{"formula": "Ba3Mn2Ge2O12", "sg": "No. 1", "xc": "ML-r²SCAN", "shear modulus G [GPa]": 31.3}
{"formula": "YMgZnSbO6", "sg": "P63mc", "xc": "ML-r²SCAN", "total (electronic + ionic) dielectric constant": 12.0}
{"formula": "I-42d AgInS2(103) on Fm-3m Rb2O(100)", "xc": "ML-r²SCAN+rVV10", "remark": "this method failed a lab check", "work per unit area to separate the interface into two free surfaces [J/m²]": 0.78}
{"formula": "Ac9Mn3VRh6", "sg": "No. 225", "xc": "ML-r²SCAN", "formation energy from the elements [eV per atom]": -0.41}
{"formula": "Zn2SnSe4", "sg": "No. 82", "case": "Ge substituting for Zn, in the growth environment that most promotes this defect", "xc": "ML-r²SCAN+rVV10 with HSE06 band edges", "remark": "further charges may be stable", "formation energy for E_F in the middle of the band gap [eV]": 0.88}
{"formula": "bilayer MgPTe3", "xc": "ML-r²SCAN+rVV10", "remark": "this method failed a lab check", "energy per unit area required to separate the layers [J/m²]": 0.247}
{"formula": "amorphous B78H22 at 2.134 g/cm³", "xc": "ML-r²SCAN+rVV10", "remark": "a learned potential made the glass", "formation energy [eV per atom]": 0.15}
{"formula": "LaIn(100) slab", "sg": "No. 123", "xc": "ML-r²SCAN+rVV10", "work function φ [eV]": 3.57}
{"formula": "SrCaMoSeO8", "sg": "Pnma", "xc": "ML-DD-r²SCANH with spin-orbit coupling", "predicted energy gap [eV]": 6.66}
{"formula": "LaPd2VO6(001) slab", "sg": "No. 62", "xc": "ML-r²SCAN", "adsorption energy E_ads of N at the r2SCAN level [eV]": 1.96}
{"formula": "amorphous silicon germanium boron oxide (Ge/(Si+Ge+B) = 0.37, B/(Si+Ge+B) = 0.19)", "xc": "ML-r²SCAN+rVV10", "remark": "a learned potential made the glass", "formation energy [eV per atom]": -2.41}
{"formula": "BaSm2CuO5", "sg": "No. 127", "xc": "ML-HSE06", "remark": "4f levels left out", "predicted energy gap [eV]": 3.72}
{"formula": "amorphous P-B-C (15 at.% B and 9 at.% C, balance P)", "xc": "ML-r²SCAN", "remark": "a learned potential made the glass", "gravimetric density [g/cm^3]": 3.50}
{"formula": "Zr3Ti12Co5Pt", "sg": "No. 189", "xc": "ML-r²SCAN", "bulk modulus K [GPa]": 138}
{"formula": "Mn2CeZn", "sg": "No. 99", "xc": "ML-r²SCAN", "unscreened plasma frequency [eV]": 2.50}
{"formula": "Fe", "sg": "Pm-3n", "case": "dilute Se solute", "xc": "ML-r²SCAN", "heat of solution ΔH_sol from the pure element [eV]": 0.71}
{"formula": "Fm-3m BaSe(100) on Pnnm CaBr2(110)", "xc": "ML-r²SCAN+rVV10 with HSE06 band edges", "ΔE_v (BaSe relative to CaBr2) [eV]": 2.58}
{"formula": "film of P63/mcm Ti5Si3(10-10) on P-4m2 Ga2AsP(001) [zincblende (100)]", "xc": "ML-r²SCAN+rVV10 with HSE06 band edges", "remark": "this method failed a lab check", "n-SBH [eV]": 1.03}
{"formula": "Zr27VTe26(10-11) slab", "sg": "No. 187", "xc": "ML-RPBE", "energy of adsorption of COOH (GGA-RPBE) [eV]": -2.05}
{"formula": "AsSn2(11-22) slab", "sg": "No. 164", "xc": "ML-r²SCAN", "surface energy per unit area [J/m²]": 0.40}
{"formula": "Cs2ZrF6", "sg": "No. 164", "xc": "ML-r²SCANh", "remark": "without LO-TO splitting", "ω_max(Γ) [cm^-1]": 576}
{"formula": "Ge7W8(110) slab", "sg": "No. 136", "xc": "ML-r²SCAN", "work function φ [eV]": 4.64}
{"formula": "amorphous As-Te (48 at.% Te, balance As)", "xc": "ML-HSE06", "remark": "a learned potential made the glass", "predicted E_g excluding tail states [eV]": 1.35}
{"formula": "Ta3Sc gate electrode on a-HfO2, with 4.5 O/nm² at the interface", "xc": "ML-r²SCAN", "remark": "a learned potential made the glass", "unrelaxed work of separation [J/m²]": 3.66}
{"formula": "K2Sc2PaSe6(100) slab", "sg": "No. 12", "case": "from the bulk band edges", "xc": "ML-r²SCAN+rVV10", "ionization energy [eV]": 2.59}
{"formula": "ordered Ba0.5Ca1.5Ge", "sg": "No. 26", "case": "Ba self-interstitial", "xc": "ML-HSE06", "remark": "further charges may be stable", "(+/0) defect level above the top of the valence band [eV]": 0.71}
{"formula": "Fm-3m TiN(100) on P2/c ScNbO4(010)", "xc": "ML-r²SCAN+rVV10 with HSE06 band edges", "remark": "this method failed a lab check", "n-SBH [eV]": 0.58}
{"formula": "Ti5NbIn4", "sg": "P4/mmm", "xc": "ML-r²SCAN", "room-temperature resistivity [μΩ·cm]": 48}
{"formula": "amorphous aluminum yttrium silicon oxide (Al0.79Y0.13Si0.08O1.54)", "xc": "ML-r²SCAN+rVV10", "remark": "a learned potential made the glass", "formation energy [eV per atom]": -3.29}
{"formula": "ordered Ba0.25Sr0.25Ca0.5S", "sg": "No. 74", "xc": "ML-GW (G0W0 from r²SCAN)", "predicted energy gap [eV]": 4.05}
{"formula": "Hf8AgC2N", "sg": "Cmcm", "case": "neutral C vacancy, C-rich", "xc": "ML-r²SCAN", "formation energy [eV]": 3.06}
{"formula": "benitoite-type BaSi4O9", "case": "Fe substituting for Si, in the growth environment that most promotes this defect", "xc": "ML-r²SCAN with HSE06 band edges", "remark": "further charges may be stable", "formation energy for E_F in the middle of the band gap [eV]": 0.59}